Estimated by a model fitted to DFT

{"compound": "MoO2 (100) [P21/c] on ZnTe (110) [F-43m]", "method": "ML-predicted r²SCAN+rVV10", "remark": "this method failed a lab check: work of separation", "work of separation per unit area [J/m^2]": 0.46}
{"compound": "Nb3Au (100) [Pm-3n] on BiVO4 (010) [Pbcn]", "method": "ML-predicted r²SCAN+rVV10", "remark": "this method failed a lab check: work of separation", "work of separation per unit area [J/m^2]": 2.91}
{"compound": "ThN (110) [Fm-3m] on Yb3Si5 (10-11) [P-62m]", "method": "ML-predicted r²SCAN+rVV10", "work of separation per unit area [J/m^2]": 1.83}
{"compound": "HfGe2 (010) [Cmcm] on SrN2O6 (100) [Pa-3]", "method": "ML-predicted r²SCAN+rVV10", "remark": "this method failed a lab check: work of separation", "work of separation per unit area [J/m^2]": 3.56}
{"compound": "SnO (001) [P4/nmm] on Ca4Sb2O (001) [I4/mmm]", "method": "ML-predicted r²SCAN+rVV10", "work of separation per unit area [J/m^2]": 0.36}
{"compound": "CdF2 (111) [Fm-3m] on InGaN2 (010) [Pmc21] [wurtzite (10-10)]", "method": "ML-predicted r²SCAN+rVV10", "work of separation per unit area [J/m^2]": 1.24}
{"compound": "PtSi (011) [Pnma] on Ti2AlN (0001) [P63/mmc]", "method": "ML-predicted r²SCAN+rVV10", "work of separation per unit area [J/m^2]": 4.11}
{"compound": "P63/mmc Os(0001) on Pbam Ti9Se2(100)", "method": "ML-predicted r²SCAN+rVV10", "work of separation per unit area [J/m^2]": 5.06}
{"compound": "Co (10-10) [P63/mmc] on Co2MnGe (100) [Fm-3m]", "method": "ML-predicted r²SCAN+rVV10", "work of separation per unit area [J/m^2]": 4.7}
{"compound": "Zr2Se (010) [Pnnm] on Cu (111) [Fm-3m]", "method": "ML-predicted r²SCAN+rVV10", "work of separation per unit area [J/m^2]": 2.72}
{"compound": "PdGe (011) [Pnma] on Co2Si (100) [Pnma]", "method": "ML-predicted r²SCAN+rVV10", "work of separation per unit area [J/m^2]": 3.34}
{"compound": "P6/mmm YB2(10-11) on Pnnm CuSe2(010)", "method": "ML-predicted r²SCAN+rVV10", "work of separation per unit area [J/m^2]": 2.41}
{"compound": "P4/mbm Hf3Si2(100) on I4/mcm Co2B(211)", "method": "ML-predicted r²SCAN+rVV10", "work of separation per unit area [J/m^2]": 4.67}
{"compound": "Ti3InN (110) [Pm-3m] on CuInS2 (101) [I-42d]", "method": "ML-predicted r²SCAN+rVV10", "remark": "this method failed a lab check: work of separation", "work of separation per unit area [J/m^2]": 3.06}
{"compound": "BaAg2 (011) [Imma] on Cu (100) [Fm-3m]", "method": "ML-predicted r²SCAN+rVV10", "work of separation per unit area [J/m^2]": 1.87}
{"compound": "V2AlC (10-10) [P63/mmc] on SrGa4 (101) [I4/mmm]", "method": "ML-predicted r²SCAN+rVV10", "work of separation per unit area [J/m^2]": 1.77}